Output of a DFT surrogate for real and hypothetical materials (not calculations)

At the ML model of a dielectric-dependent hybrid with spin–orbit coupling level, Pb0.5Sr0.5HfO3/LaScO3 on a (001) SrHfO3 substrate (remark: this method failed a lab check) shows a hole barrier from Sr0.5Pb0.5HfO3 into LaScO3 of 0.76 eV.

According to ML-r2SCAN, a (130)-oriented surface of barium platinate (BaPtO3) in Cmcm (from the bulk band edges) has an IP of 3.89 eV.

According to ML-r2SCAN+rVV10, bilayer ZrTe3 (remark: this method failed a lab check) has a reversible work of separation per unit interface area of 0.376 J/m2.

At the ML-r2SCAN level, a Sc8CS3(0001) slab in R-3m shows a specific surface energy of 1.20 J/m2.

According to ML-r2SCAN, an Y2MgSi3(20-21) slab in P6/mmm has a specific surface energy of 1.01 J/m2.

According to ML-r2SCAN+rVV10 with HSE06 band edges, Tm(0001) deposited on CaH2(011) (remark: this method failed a lab check; 4f levels left out) has an n-type Schottky barrier of 0.83 eV.

According to ML-r2SCAN+rVV10 with HSE06 band edges, K2O(111) grown on TaON(100) has a hole barrier from K2O into TaON of 2.05 eV.

According to ML-r2SCAN, a NiPt2Si6(210) slab in P42/mmc has a specific surface energy of 1.06 J/m2.

At the ML-r2SCAN level, a single Ca ↔ Ba site swap in ordered Ba0.5Ca0.5SnO3 in Pmn21 (charge: 0) shows an E_f (close antisite pair) of 0.15 eV.

According to ML-r2SCAN+rVV10, Sr4P2O(001) with a PtCoO2(01-12) overlayer (remark: this method failed a lab check) has a work of separation (WoS) of 1.41 J/m2.

According to ML-r2SCAN+rVV10, an Y4GeC2(023) slab in Cmcm has a vacuum work function of 3.04 eV.

At the ML-r2SCAN level, Li2Y3Ti3In3O16 in P-1 shows an ε(0) of 25.6.

According to ML-HSE06, non-crystalline Se54As30Sb16 (remark: a learned potential made the glass) has an estimated band gap Eg excluding band-tail states of 2.01 eV.

According to ML-r2SCAN with HSE06 band edges, ScB2 deposited on α-Ga2O3(0001) (remark: this method failed a lab check) has an n-type Schottky barrier of -0.04 eV.

According to ML-r2SCAN with HSE06 band edges, Fe3Ge deposited on InAs(100) (remark: this method failed a lab check) has an n-type Schottky barrier of -0.36 eV.

At the ML-HSE06 with spin–orbit coupling level, In0.25Ga0.75N/Al0.5625Ga0.4375N on Al0.1875Ga0.8125N(0001) (remark: this method failed a lab check) shows a hole barrier from In0.25Ga0.75N into Al0.5625Ga0.4375N of 0.69 eV.